# ML estimates for known or invented materials (not simulated directly)

According to ML-r2SCAN, BaSr2ScNi2O8 [R3] has a Pugh's ratio B/G of 1.89.
According to ML-r2SCAN, CrBOP [Pmc2$_{1}$] has a Debye temperature θ$_{D}$ from the average phonon frequency of 813 K.